Estimated by a model fitted to DFT

## rutile SnO2, Ca substituting for Sn immediately neighbouring a single Ge atom replacing Sn
ML-estimated HSE06 results
remark: shallow levels aren't counted
thermodynamic -1/-2 level above the valence band: 1.5 eV

## baddeleyite-type HfO2, N_i defect and a single Ca atom replacing Hf side by side
estimated HSE06 results
remark: shallow levels aren't counted
position of the -3/-5 level above the VBM: 4.14 eV

## monoclinic ZrO2, nearest-neighbor pair of P at a Zr site and a Ba_Zr substitution
surrogate HSE06 results
remark: shallow levels aren't counted
transition level above valence band (+1/-1): 1.63 eV

## α-quartz SiO2, interstitial Li beside a Cu_i interstitial
ML-predicted HSE06 results
remark: shallow levels aren't counted
+2/0 thermodynamic level (from VBM): 4.38 eV

## monoclinic Ga2O3, F on O's site next to interstitial N
ML-HSE06 results
remark: shallow levels aren't counted
transition level above valence band (+3/+2): 0.89 eV

## α-Al2O3, Ga on the Al sublattice immediately neighbouring the C interstitial
estimated HSE06 results
remark: shallow levels aren't counted
+2/+1 level, VBM-referenced: 2.51 eV

## Hf0.5Zr0.5O2 in hafnia's polar orthorhombic form, with Hf and Zr in alternate (001) planes, N on O's site next to interstitial Mn
estimated HSE06 results
remark: shallow levels aren't counted
energy of the +3/+2 transition above the valence band top: 1.75 eV

## 4H-SiC, vanadium on the C site adjacent to Ni at an interstitial site
surrogate HSE06 results
remark: shallow levels aren't counted
transition level above valence band (+3/+2): 0.11 eV

## β-Si3N4, Al on Si's site next to Ca on Si's site
ML-HSE06 results
remark: shallow levels aren't counted
0/-1 level, VBM-referenced: 1.07 eV

## C [Fd-3m], P on C's site next to interstitial K
ML-predicted HSE06 results
remark: shallow levels aren't counted
transition level above valence band (+1/0): 4.3 eV